# Predictions of a model fitted to DFT for known or invented materials

Calculations on Sc3HfO (Pm-3m) with ML-r2SCAN yield a formation energy of -1.16 eV/atom.
With ML-r2SCAN, we obtain for Hf2TiNiIr2Al3 (Amm2, No. 38) an intraband plasma frequency of 2.43 eV.
With ML-r2SCAN, we obtain for amorphous 64.8ZrO2–13.6Ga2O3–21.6HfO2 (mol%) (remark: a learned potential made the glass) a static dielectric constant of 20.1.
With ML-r²SCAN with HSE06 band edges, we obtain for a Ge(Al) center in GaAl2N3 (Cc, No. 9) (remark: further charges may be stable) a trap level Et − Ev (+1/0) of 4.43 eV.
With ML-r2SCAN, we obtain for Ba3SrNb2O9 (P63/m, No. 176) an ε(0) of 22.5.
With ML-r2SCAN, we obtain for amorphous 49.1ZnO–31.1SnO2–10.8Ga2O3–9Al2O3 (mol%) (remark: a learned potential made the glass) a static dielectric constant of 12.8.
With an ML model of a dielectric-dependent hybrid + SOC, we obtain for CaSnO3/NaTa0.25Nb0.75O3 on BaTiO3(001) (remark: this method failed a lab check) a valence band step from the second layer to the first layer of -0.79 eV.
Calculations on NiRhZn4 (P4/mmm, No. 123) with ML-r2SCAN yield an intraband plasma frequency of 5.92 eV.
Calculations on Be2Cd2Se3S (I212121, No. 24) with ML-r²SCAN+rVV10 yield a bulk modulus of 69 GPa.
With ML-r2SCAN, we obtain for YB3O6 (Pa-3) a bulk modulus of 84 GPa.
With ML-r²SCAN+rVV10, we obtain for I-42d CdGeAs2(100) on Pnma Pd3B(010), fit 4 (remark: this method failed a lab check) an interface separation energy of 2.31 J/m2.
Calculations on CuMnO3F (Imma, No. 74) with ML-r²SCAN+U yield a predicted bandgap of 0.11 eV.